These calculated values have been blurred a little, so none is exact

{"formula": "α-quartz SiO2", "case": "C substituting for O and an interstitial K atom on neighbouring sites", "xc": "approximate HSE06", "remark": "C_O–K_i(+3) may not be converged; the host may rearrange around C_O–K_i(+3)", "binding energy for E_F pinned at the valence band's top [eV]": -1.29}
{"formula": "monoclinic HfO2", "sg": "P21/c", "case": "F_O-V_Hf complex", "xc": "approximate HSE06", "remark": "the host may rearrange around F_O–v_Hf(+2); a lower state of F_O–v_Hf(+2) may be missing; v_Hf(+1) can rearrange into a lower defect; the host may rearrange around v_Hf(+1); a lower state of v_Hf(+1) may be missing", "binding energy (positive if they attract) (F_O(+1) + v_Hf(+1) → F_O–v_Hf(+2)) [eV]": -0.11}